Estimates from a network trained on simulations for real and hypothetical materials:

ML-hybrid DFT (HSE06) run on AgSrP (P6₃/mmc), selenium incorporated on the phosphorus sublattice (Se_P) (remark: further charges may be stable) finished: (0/+1) defect level above the top of the valence band = 0.9 eV
ML-HSE06 + SOC run on InAs/CdTe on GaAs0.0625Sb0.9375(001) (remark: this method failed a lab check) finished: conduction-band offset (second layer minus the first layer) = 1.1 eV
ML-r²SCAN+U run on LuMg2Mn3CrO12 (C2) finished: K0 = 148 GPa
ML-DFT (r2SCAN) run on RhLuF₇ (P2₁) finished: electronic part of the relative permittivity at the r²SCAN level = 3.3
ML-DFT (r2SCAN) run on Lu₈NSe₃S₃ (R3̄m) finished: E_f = -1.8 eV per atom
ML-DFT (r2SCAN) run on amorphous B60Y40 (remark: a learned potential made the glass) finished: formation energy per atom = -0.3 eV per atom
ML-r²SCAN+rVV10 run on Cu4SnP10 (R3m) finished: modulus of rigidity = 54 GPa
ML-DFT (r2SCAN) run on NiSe (R-3m), (0001) surface finished: ΔE_O* (r2SCAN) = 2.4 eV
ML-DFT (r2SCAN) run on Ta₄Hf₄Sr₇KO₂₄ (P4̄3m), neutral oxygen vacancy defect (Vac_O), oxygen chemical potential at its upper limit finished: formation enthalpy = 6.9 eV
ML-r²SCAN with HSE06 band edges run on TiPt₃ contact to Si(100) (remark: this method failed a lab check) finished: φBn = 0.6 eV
ML-DFT (r2SCAN) run on TiRe contact to GaAs(100) finished: interfacial energy = 0.5 J/m²
ML-DFT (r2SCAN) run on amorphous Si₀.₃₅Ti₀.₂₂Y₀.₂₂Al₀.₂₁O₀.₉₆₈N₀.₅₄₅ (remark: a learned potential made the glass) finished: predicted bandgap with tail states = 2.3 eV
ML-r²SCAN+U run on CoAsO₂Cl (P2₁/m) finished: effective mass of holes = 2.5 mₑ
ML-hybrid DFT (HSE06) run on Hg₉Cu₆Te₁₀I₁₀ (C2) finished: predicted band gap = 1.2 eV
ML-r²SCAN+rVV10 run on C2/m Pt₃Si(110) on P6̄2m Pd₂Si(101̄0) (remark: this method failed a lab check) finished: work of separation = 3.4 J/m²
ML-DFT (r2SCAN) run on amorphous 86.9P₂O₅·13.1ZnO (remark: a learned potential made the glass) finished: static relative permittivity = 5.3
ML-DFT (r2SCAN) run on amorphous Si92Sc8 oxynitride with 15% N (remark: a learned potential made the glass) finished: formation energy per atom = -2.6 eV per atom
ML-hybrid DFT (HSE06) run on AlWO4 (C2/m), H on O's site (remark: further charges may be stable) finished: (0/+1) defect level above the top of the valence band = 1.6 eV
ML-r²SCAN+rVV10 run on amorphous Sb70Pb30 oxide (remark: a learned potential made the glass) finished: elastic modulus = 51 GPa
ML-DFT (r2SCAN) run on WC contact to Cd₂SeTe(110) finished: interfacial energy = 2.5 J/m²
ML-DFT (r2SCAN) run on copper, dilute Mn solute finished: enthalpy of dissolution of the solute from its elemental form = 0.2 eV
ML-r²SCAN+D3 run on amorphous Se14As39Te47 (remark: a learned potential made the glass) finished: predicted E_gap (excl. tail states) = 1.1 eV
ML-DFT (r2SCAN) run on amorphous SiO₂/HfO₂ stack with an oxide layer whose cations are 75% yttrium and 25% thorium (remark: a learned potential made the glass; this method failed a lab check; the HfO2 is largely crystalline) finished: change in threshold voltage = -0.38 V
ML-HSE06 + SOC run on GaP₁₋ₓSbₓ (x = 0.6875)/InₓGa₁₋ₓP (x = 0.4375) heterojunction on GaAs(001) (remark: this method failed a lab check) finished: conduction-band offset (second layer minus the first layer) = 0.0 eV